| formula | symmetry | theory | percentage of solar radiation absorbed by an opaque slab [%] |
|---|---|---|---|
| ScCoIrIn | F-43m | ML-r2SCAN | 46 |
| Ta2V3Se6S3 | Cmcm | ML-r2SCAN+rVV10 | 67 |